crystal  space group  case  theory  remark  result
Ba2FeNbO6  P-1  (010) surface  ML-r²SCAN+U  -  VBM depth below vacuum 5.3 eV
Pm-3m TmMg(100) on P63/mmc Li3As(0001)  -  -  ML-r²SCAN+rVV10  this method failed a lab check  work of separation per unit area 1.1 J m-2
Ba2NF(10-14) (R-3m) on top of lithium selenide (110) (Fm-3m)  -  -  ML-r²SCAN+rVV10 with HSE06 band edges  -  valence-band edge of Ba2NF above that of Li2Se 1.1 eV
glassy ZnGeTeSe (atomic ratio Zn:Ge:Te:Se = 13:16:39:32)  -  -  ML-r²SCAN+rVV10  a learned potential made the glass  mass density (ρ) 5.0 g/cc
Rh3Te2/gallium arsenide (100) Schottky junction  -  -  ML-r²SCAN  -  γ_int 0.5 J m-2
thallium(0001)–rhombohedral perovskite-structured lanthanum aluminate (11−20) interface  -  -  ML-r²SCAN+rVV10 with HSE06 band edges  -  Φ_Bn 1.3 eV
stack of two MgMn2O2F2 monolayers  -  -  ML-r²SCAN+rVV10  this method failed a lab check  separation energy per unit area 0.40 J m-2
TmIn3(110) (Pm-3m) contact to germanium(110) (Fd-3m)  -  -  ML-r²SCAN+rVV10 with HSE06 band edges  this method failed a lab check; 4f levels left out  Φ_Bn 0.7 eV
K3Li(SeO4)2  P-3m1  -  ML-r²SCAN  -  formation energy per atom -1.5 eV/atom
rhombohedral Bi  #166  single tin impurity atom  ML-r²SCAN+rVV10  -  enthalpy of solution from the pure element 0.2 eV
K3Ba2NpTe6  C2/m  -  ML-r²SCAN+rVV10  -  m_e* 3 m_e
a-Al0.9Zn0.1O1.45 in contact with gallium antimonide  -  -  ML-r²SCAN with hybrid band edges  a learned potential made the glass; this method failed a lab check  conduction-band edge of Al0.9Zn0.1O1.45 above that of GaSb 2.0 eV
hexagonal ordered Te0.75S0.25Mo  #176  -  ML-r²SCAN+rVV10  -  estimated band-gap energy 0.0 eV
boron nitride (0001) (P63/mmc) on top of strontium orthotitanate (001) (I4/mmm)  -  -  ML-r²SCAN+rVV10 with HSE06 band edges  -  valence-band edge of BN above that of Sr2TiO4 -1.8 eV
P-3m1 Ge2Sb2Te5(0001) on I41/a HfGeO4(001)  -  -  ML-r²SCAN+rVV10 with HSE06 band edges  -  valence-band edge of Ge2Sb2Te5 above that of HfGeO4 4.2 eV
tetragonal ordered KLiSe0.5S0.5  #99  As substituting for S  ML-r²SCAN+rVV10 with HSE06 band edges  further charges may be stable  (-/0) level relative to the valence band maximum 1.8 eV